Estimates, from a fitted model

# ML-estimated thermal conductivity [W/(m K)]; ML-estimated hardness [GPa]; ML-estimated Debye temperature Θ_D [K]; ML-estimated volume per atom [Å³]; ML-estimated enthalpy of formation [eV atom⁻¹]
Ga0.98Al0.02As, 20.8 6.6 343 22.7 -0.41
Bi4Si2S3O7, 1.49 3.07 293 16.20 -1.62
GaLaSb2, 8.5 3.23 240 27.5 -0.79
LiY0.27Lu0.73F4, 3.83 2.65 372 11.68 -4.03
Cd0.57Hg0.43Te [F-43m], 1.18 0.491 145 33.8 -0.35
KGeP, 3.12 3.27 314 25.6 -0.42
AgCsTe, 0.75 0.68 142 36.7 -0.74
Mg3ReP2Pb3O14, 1.50 4.32 325 13.93 -2.28